Surrogate-model predictions

We ran estimated HSE06 on the P_Si-Sr_Si associate in sinoite (disilicon dinitride oxide) and found that its pairing energy (P_Si (q = +1) + Sr_Si (q = +1) → (P_Si-Sr_Si) (q = +2), energy cost of separating the pair) is 0.35 eV.